| Compound | Space group | Case | Theory | Remark | Result |
|---|---|---|---|---|---|
| AlLaNi(0 0 1) surface | C2/m, no. 12 | - | ML-RPBE | - | adsorption energy of CO by RPBE -1.23 eV |
| amorphous Ge33Sn17Se50 | - | - | ML-r2SCAN+rVV10 | a learned potential made the glass | Young's modulus 28.6 GPa |
| Bi2NP | P-62m, no. 189 | - | ML-DFT (r2SCAN) | - | phonon-limited resistivity at 300 K 56 μΩ cm |
| B-terminated AlB2(10−14) covered by Fe(110) | - | - | ML-r2SCAN+rVV10 | this method failed a lab check | work of separation 3.76 J/m² |
| hexagonal ZnS(10-10) [4H polytype] deposited on Rb2PbCl6(111) | - | - | ML-r2SCAN+rVV10 with HSE06 band edges | - | valence offset (film less substrate) 1.42 eV |
| Er2CSe | P63/mmc | - | ML-DFT (r2SCAN) | - | bulk modulus 110 GPa |
| bilayer GaCl3 | - | - | ML-r2SCAN+rVV10 | this method failed a lab check | work of separation 0.163 J/m² |
| AgEuO6PbRh | P4mm, no. 99 | - | ML-DFT (r2SCAN) | - | energy of formation -1.37 eV/atom |
| amorphous Si-Te-As-S (31 at.% Te, 21 at.% As and 14 at.% S, balance Si) | - | - | ML-r2SCAN+rVV10 | a learned potential made the glass | formation energy -0.06 eV/atom |
| Hf2KLi3O10Si2 | C2/m, no. 12 | - | ML-hybrid DFT (HSE06) | - | predicted band gap 6.46 eV |
| BiCa2F | P21/c, no. 14 | fluorine-site sulfur | ML-DD-RSH-CAM | further charges may be stable | transition level above valence band (0/-1) 0.36 eV |
| amorphous indium magnesium niobium oxide (Mg/(In+Mg+Nb) = 0.17, Nb/(In+Mg+Nb) = 0.11) | - | - | ML-r2SCAN+rVV10 | a learned potential made the glass | density 6.20 g/cm³ |